According to ML-r²SCAN, tetragonal Ca₃SeS₂O₁₂ (space group I4₁/amd) has a mean electron mass of 1.19 electron masses.
According to ML-r²SCAN, the (001) surface of Na2GeIr2S6 (space group C2/m) has an ionization potential of 2.41 eV.
At the ML-r²SCAN level, RbCs4Br5 (space group C2/m) shows a hole mass of 4.5 m_e.
According to ML-r²SCAN, the (10-12) surface of CsPrO2 (space group P63/mmc) (remark: 4f levels left out) has an ionization potential of 3.18 eV.